At the ML-r2SCAN with HSE06 band edges level, the ZnO(0001)/Sn interface (remark: this method failed a lab check) shows a φ_Bn of -0.18 eV. According to ML-r2SCAN with HSE06 band edges, PtGa2 on InAlAs2(001) (remark: this method failed a lab check) has a φ_Bn of 0.66 eV. At the ML-r2SCAN with HSE06 band edges level, the β-Ga2O3(001)/Co2Si interface (remark: this method failed a lab check) shows a φ_Bn of 0.61 eV. At the ML-r2SCAN with HSE06 band edges level, the c-BN(110)/ScAl3 interface (remark: this method failed a lab check) shows a φ_Bn of 2.67 eV.